Hint: Mg0.33Mn0.67GeN2 has an ML-estimated band gap of 2.64 electron-volts.
Hint: Bi0.1AsP0.9 has an ML-estimated band gap of 0.86 electron-volts.
Hint: Sm0.96In0.04CrTeO6 has an ML-estimated band gap of 2.70 electron-volts.
Hint: KTm(TeO4)2 has an ML-estimated band gap of 3.15 electron-volts.